README: all listed values are machine-learned estimates of what the stated method would give and should not be cited as calculations or measurements. Some random noise has been added.

In this work, the pair binding energy for neutral pair from neutral constituents (isolated defects minus complex) for Na on Si's site next to Ni on Ge's site in zinc-blende SiGe (F-43m, an ordered alloy) at the ML-HSE06 hybrid DFT level is 1.6 eV.
Applied to a single aluminum atom replacing Si at the boundary between SiGe(110) and a film of Hf5Ge3 (remark: an idealized interface), ML-r2SCAN meta-GGA gives the segregation energy per atom (most stable interface position minus a position inside the semiconductor) as about -1.0 eV.
As for the interface between Cu(111) and Ru-terminated RuSi(111) containing 6.8 atoms/nm² of boron (remark: this method has passed no lab check, and failed one on pairs that react), the relaxed separation work (lower of the values for leaving the impurity on the film or on the substrate) with ML-r2SCAN+rVV10 comes out at 3.5 J m-2.
If ML-r2SCAN meta-GGA is used for a substitutional indium atom at the interface that Ge(001) forms with Ru (hcp) (remark: an idealized interface), the resulting dopant segregation energy is -1.2 eV.
ML-HSE06 hybrid DFT puts the binding energy of the complex for neutral defects (energy released on pairing) for a Zr-on-Ga substitution paired with a F-on-Sb substitution in gallium antimonide-I at 2.19 eV.
[ML-HSE06 hybrid DFT] The interstitial trapping energy for the tantalum interstitial trapped by a complex of one vacancy and three P on adjoining lattice sites in α-Ge (remark: all defects neutral) is 3.6 eV.
